compound, space group, case, theory, remark, result
ORh2S, #194, (0001) facet, ML-r2SCAN+rVV10, -, specific surface energy 0.97 J/m2
monolayer ZrS2 on ZrSiS, -, -, ML-r2SCAN+rVV10, -, unrelaxed W_sep 0.27 J/m2
FOY, #14, Mg(Y), ML-HSE06 hybrid DFT, further charges may be stable, (0/-1) thermodynamic transition level above the valence band edge 0.88 eV
AlLi2PtSnWZr2, #160, (11-20) facet, ML-r2SCAN meta-GGA, -, specific surface energy 1.73 J/m2